# Predictions of a model fitted to DFT for real and hypothetical materials (not calculations)

formula & space group & functional & remark & predicted band gap [eV] \\
\hline
orthorhombic HgEr$_{2}$S$_{4}$ & #62 & ML-hybrid DFT (HSE06) & 4f levels left out & 2.83 \\
Rb2AgTaS4 & Fddd & ML-GW (G0W0@HSE06) & - & 4.49 \\
rhombohedral V$_{3}$Ca$_{4}$O$_{7}$ & #148 & ML-hybrid DFT (HSE06) & - & 3.33 \\
triclinic ordered Cs$_{2}$RbAl$_{0.5}$Ga$_{0.5}$Ag$_{2}$S$_{4}$ & #2 & ML-DD-r²SCANH with spin-orbit coupling & - & 4.02 \\
rhombohedral Cr$_{2}$VTiC$_{3}$N & #146 & ML-hybrid DFT (HSE06) & - & 0.06 \\
Ca2SrZn3F12 & R-3m & ML-hybrid DFT (HSE06) & - & 6.93 \\
orthorhombic SrLaBi$_{2}$O$_{6}$ & #25 & ML-hybrid DFT (HSE06) & - & 0.00 \\
hexagonal SnRbH$_{3}$ & #187 & ML-hybrid DFT (HSE06) & - & 2.21 \\